formula	method	remark	barrier height for electrons going from the first layer to the second layer [eV]
In0.5625Al0.1875Ga0.25As/Al0.125In0.875As heterostructure, coherently strained to (001)-oriented InP	ML-HSE06+SOC	this method failed a lab check	-0.15